| formula | symmetry | functional | r2SCAN gap without the coupling [eV] |
|---|---|---|---|
| orthorhombic Cs₂Cd₃SiAs₄ | C222 | ML-DFT (r2SCAN) | 0.74 |
| LaO(NO3) | Pmmn | ML-DFT (r2SCAN) | 2.92 |
| Ba2TeO5 | Cmcm | ML-DFT (r2SCAN) | 3.03 |
| triclinic Rb₂Pt₃Se₄ | P1̄ | ML-DFT (r2SCAN) | 1.22 |
| triclinic SrMg₇Sc₄Nb₄O₂₄ | P1 | ML-DFT (r2SCAN) | 3.95 |
| tetragonal Cs₄InBiCl₁₂ | P4/mmm | ML-DFT (r2SCAN) | 0.95 |
| hexagonal C₁₄H₂₂Cl₄O₄ | P6̄m2 | ML-DFT (r2SCAN) | 3.23 |
| monoclinic NaCu₃HfSnO₆ | C2 | ML-DFT (r2SCAN) | 1.50 |
| triclinic C₁₄H₈Cl₂ | P1̄ | ML-DFT (r2SCAN) | 2.09 |
| C2H9ClAlN3O3S | P-1 | ML-DFT (r2SCAN) | 4.85 |
| orthorhombic CaSc₂ZrN₄ | Cmcm | ML-DFT (r2SCAN) | 0.50 |
| Mg3AlCuHg3H4O6 | P21 | ML-DFT (r2SCAN) | 1.02 |
| Sr2Ag2GeI2Br6 | P1 | ML-DFT (r2SCAN) | 2.70 |
| rhombohedral Cs₄InSbRu₂S₈ | R3̄m | ML-DFT (r2SCAN) | 0.82 |
| K16Na8CrS3O24 | P1 | ML-DFT (r2SCAN) | 1.58 |
| triclinic Sn₄H₈N₁₆O₂ | P1̄ | ML-DFT (r2SCAN) | 2.78 |